Surrogate-model predictions

With ML-predicted r2SCAN+rVV10, we obtain for P4/nmm InBi(001) on P63/mmc TiSe(10-10) a work of separation of 0.46 J/m².

Calculations on NbGa3(112)/KI(110) with ML-predicted r2SCAN+rVV10 (remark: this method failed a lab check: work of separation) yield a work of separation of 0.42 J/m².

With ML-predicted r2SCAN+rVV10, we obtain for P63/mmc Ti(10-11) on Fddd Ag2SeO4(001) (remark: this method failed a lab check: work of separation) a work of separation of 6.93 J/m².

Calculations on CoCr2O4(100)/t-ZrO2(001) with ML-predicted r2SCAN+rVV10 yield a work of separation of 2.48 J/m².

With ML-predicted r2SCAN+rVV10, we obtain for Cu2HgSiTe4(001)/HfPdSn(100) a work of separation of 1.85 J/m².

Calculations on Pt3Si(11-1)/ZrRh3(111) with ML-predicted r2SCAN+rVV10 yield a work of separation of 4.43 J/m².

With ML-predicted r2SCAN+rVV10, we obtain for P6/mmm YCu5(11-21) on Fm-3m Th(100) a work of separation of 2.6 J/m².

With ML-predicted r2SCAN+rVV10, we obtain for Ni3Se2(10-11)/Ir3Ge7(100) a work of separation of 1.57 J/m².

With ML-predicted r2SCAN+rVV10, we obtain for ThGe(100)/CsAu(110) (remark: this method failed a lab check: work of separation) a work of separation of 0.88 J/m².

Calculations on MoN(11-20)/PrH2(110) with ML-predicted r2SCAN+rVV10 yield a work of separation of 2.51 J/m².

Calculations on a Zn(0001)/molybdenum disilicide-structured MoSi2(101) stack with ML-predicted r2SCAN+rVV10 (remark: this method has passed no lab check, and failed one on pairs that react) yield a work of separation of 1.91 J/m².

Calculations on I4/mmm Gd2BiO2(001) on F-43m AlSb(100) with ML-predicted r2SCAN+rVV10 (remark: this method failed a lab check: work of separation) yield a work of separation of 2.12 J/m².